Surrogate-model predictions

| crystal | theory | remark | work of separation [J/m^2] |
|---|---|---|---|
| tetragonal WB(001) on hexagonal Ru(101̄1) | surrogate r²SCAN+rVV10 | - | 5.55 |
| trigonal MgAl₂C₂(0001) on β-YSF(0001) | surrogate r²SCAN+rVV10 | - | 0.95 |
| cubic TbHg(111) on tetragonal TiAl₃(001) | surrogate r²SCAN+rVV10 | - | 2.6 |
| P-3m1 ZrTe2(0001) on Cmcm Al2TiO5(011) | surrogate r²SCAN+rVV10 | this method failed a lab check: work of separation | 0.2 |
| R-3m RbTmO2(10-14) on R-3 BiI3(01-12) | surrogate r²SCAN+rVV10 | - | 0.5 |
| C2/m CuAl(001) on Fm-3m KF(100) | surrogate r²SCAN+rVV10 | this method failed a lab check: work of separation | 0.56 |
| α-W(110) on cubic YPt₃(100) | surrogate r²SCAN+rVV10 | - | 5.22 |
| Cmcm AgCuS(010) on Fd-3m ZnAl2O4(100) | surrogate r²SCAN+rVV10 | - | 1.11 |
| orthorhombic BaI₂(100) on orthorhombic Rh₂O₃(100) | surrogate r²SCAN+rVV10 | - | 0.87 |
| Fm-3m Cu(100) on P42/mnm Bi2MgO6(100) | surrogate r²SCAN+rVV10 | this method failed a lab check: work of separation | 3.05 |
| cubic TmMg(110) on hexagonal BaAgSb(101̄0) | surrogate r²SCAN+rVV10 | this method failed a lab check: work of separation | 1.1 |
| TiSi₂(111) [Fddd] on hexagonal VB₂(101̄2) | surrogate r²SCAN+rVV10 | - | 3.42 |
| Mo(110)/C49-structured HfSi₂(101) interface | surrogate r²SCAN+rVV10 | this method has passed no lab check, and failed one on pairs that react | 3.91 |
| tetragonal Pd₄S(100) on rhombohedral MgTiO₃(011̄2) | surrogate r²SCAN+rVV10 | this method failed a lab check: work of separation | 1.49 |
| L12 NbRh₃(100) on tetragonal NbAs(103) | surrogate r²SCAN+rVV10 | - | 3.44 |
| Fm-3m ZrC(100) on I4/mmm Ca4Sb2O(001) | surrogate r²SCAN+rVV10 | this method failed a lab check: work of separation | 0.84 |
| CsCl-type NdZn(110) on hexagonal WSe₂(0001) | surrogate r²SCAN+rVV10 | this method failed a lab check: work of separation | 0.91 |
| Co(0001)/fluorite-structured SrF₂(111) interface | surrogate r²SCAN+rVV10 | this method failed a lab check: a work of adhesion's change between two substrates | 0.47 |
| tetragonal Hf₂Si(101) on WC-type MoP(101̄1) | surrogate r²SCAN+rVV10 | - | 4.09 |
| cubic RuAl(100) on cubic ScAuSn(100) | surrogate r²SCAN+rVV10 | this method failed a lab check: work of separation | 3.76 |
| P63/mmc Ti(0001) on R-3 CaSnF6(01-12) | surrogate r²SCAN+rVV10 | this method failed a lab check: work of separation | 3.77 |
| fcc Pd(111) on cubic Li₃Sb(100) | surrogate r²SCAN+rVV10 | this method failed a lab check: work of separation | 2.17 |
| pyrochlore Ca₂Nb₂O₇(110) on cubic NaBr(110) | surrogate r²SCAN+rVV10 | - | 0.36 |
| orthorhombic NiSi(001) on hexagonal LiPd(101̄0) | surrogate r²SCAN+rVV10 | - | 3.42 |